# Output of a DFT surrogate for materials that may not exist

We ran ML-r2SCAN meta-GGA on the (31-2) surface plane of La8RhPt2 (C2/m) and found that its work function φ is 2.82 eV.